Rough figures, taken from calculations and perturbed at random

With approximate HSE06, we obtain for a complex of C in place of one O atom and La replacing a Hf atom in monoclinic HfO2 (remark: the host may rearrange around C_O–La_Hf(+5); C_O–La_Hf(+5) may not be converged) a transition level above valence band (+5/+3) of 1.6 eV.